Surrogate-model predictions

When interstitial Li next to interstitial Mn in monoclinic HfO2 is calculated with ML-HSE06, the binding energy (positive if they attract) (Li_i(+1) + Mn_i(+3) → Li_i–Mn_i(+4)) is -0.39 eV.